Machine-learning estimates, not calculations

Within surrogate r²SCAN+rVV10, P6/mmm YbSi2(11-21) on P-3m1 SrMg2N2(10-11) (remark: this method failed a lab check: work of separation) is found to have a work of separation per unit area of 0.99 J/m². P-62m Pt2Ge(10-11) deposited on Fm-3m YN(100) was studied in surrogate r²SCAN+rVV10 (remark: this method failed a lab check: work of separation), where its work of separation per unit area equals 2.04 J/m². Within surrogate r²SCAN+rVV10, Pm-3n V3Ge(111) deposited on Pm-3n Mo3Ga(111) is found to have a work of separation per unit area of 5.57 J/m². Within surrogate r²SCAN+rVV10, Fm-3m Pd(110) deposited on F-43m HoAuSn(110) (remark: this method failed a lab check: work of separation) is found to have a work of separation per unit area of 3.82 J/m². Pm-3n Nb3Au(111) deposited on R-3m KLaO2(0001) was studied in surrogate r²SCAN+rVV10 (remark: this method failed a lab check: work of separation), where its work of separation per unit area equals 0.5 J/m². Pm-3m TbMg(110) deposited on Fm-3m Ag(100) was studied in surrogate r²SCAN+rVV10, where its work of separation per unit area equals 2.23 J/m². Within surrogate r²SCAN+rVV10, Fddd TiGe2(111) on Fddd TiSi2(010) is found to have a work of separation per unit area of 2.76 J/m². Within surrogate r²SCAN+rVV10, I4/mcm Hf2Si(101) deposited on R-3m NaTlO2(10-14) (remark: this method failed a lab check: work of separation) is found to have a work of separation per unit area of 3.38 J/m². Pm-3m TmMg(100) deposited on Fm-3m Ir2P(110) was studied in surrogate r²SCAN+rVV10, where its work of separation per unit area equals 4.35 J/m². Fm-3m CoSi2(111) deposited on R-3m Ba3As2O8(0001) was studied in surrogate r²SCAN+rVV10 (remark: this method failed a lab check: work of separation), where its work of separation per unit area equals 0.51 J/m². Cmce CoGe2(111) on I4/mmm Mn3Ga(001) was studied in surrogate r²SCAN+rVV10, where its work of separation per unit area equals 3.36 J/m². Within surrogate r²SCAN+rVV10, Fm-3m KI(100) deposited on P21/m TiS3(001) is found to have a work of separation per unit area of 0.24 J/m².